Q: What does ML-r²SCAN+rVV10 shifted to the HSE06 gap give for Cs2BrF [P4/nmm]?
A: The refractive index at 589 nm (across c) is 1.62.

Task: estimate the ML-r²SCAN+rVV10 shifted to the HSE06 gap result for Ho2GeCl2 [P-3m1].
Answer: refractive index at 589 nm (across c) 2.35

Task: estimate the ML-r²SCAN shifted to the HSE06 gap result for KGdCr2O8 [I-4].
Answer: refractive index at 589 nm (across c) 2.31

Q: What does ML-r²SCAN shifted to the HSE06 gap give for SrLaPuO6 [P-31c]?
A: The refractive index at 589 nm (across c) is 2.23.

Q: What does ML-r²SCAN shifted to the HSE06 gap+SOC give for RbHgRhF6 [P312]?
A: The refractive index at 589 nm (across c) is 1.67.

Task: estimate the ML-r²SCAN shifted to the HSE06 gap result for Sr3Sc2O5S [P4/mmm].
Answer: refractive index at 589 nm (across c) 2.06

Q: What does ML-r²SCAN+rVV10 shifted to the HSE06 gap give for Sr2NF (strontium nitride fluoride) [R-3m]?
A: The refractive index at 589 nm (across c) is 2.25.

Task: estimate the ML-r²SCAN shifted to the HSE06 gap result for KNbF6 (potassium hexafluoroniobate) [P-31c].
Answer: refractive index at 589 nm (across c) 1.50

Task: estimate the ML-r²SCAN shifted to the HSE06 gap result for Li2BaSe2 [I4/mmm].
Answer: refractive index at 589 nm (across c) 2.35

Task: estimate the ML-r²SCAN+U shifted to the HSE06 gap result for Ga3SiO6 [R3].
Answer: refractive index at 589 nm (across c) 2.01

Q: What does ML-r²SCAN shifted to the HSE06 gap give for RbLiRe2O8 [P-3m1]?
A: The refractive index at 589 nm (across c) is 1.83.

Task: estimate the ML-r²SCAN+rVV10 shifted to the HSE06 gap result for C4H12AuN [P4/nmm].
Answer: refractive index at 589 nm (across c) 1.87

Q: What does ML-r²SCAN+rVV10 shifted to the HSE06 gap give for Cs3AuTe2 [R-3c]?
A: The refractive index at 589 nm (across c) is 1.94.

Task: estimate the ML-r²SCAN+rVV10 shifted to the HSE06 gap result for Cs2RbMg2H7 [I4/mmm].
Answer: refractive index at 589 nm (across c) 1.86

Task: estimate the ML-r²SCAN+U shifted to the HSE06 gap result for CrHfSbO6 [P4/mmm].
Answer: refractive index at 589 nm (across c) 2.02

Q: What does ML-r²SCAN shifted to the HSE06 gap give for AgTlSO4 [P31c]?
A: The refractive index at 589 nm (across c) is 1.84.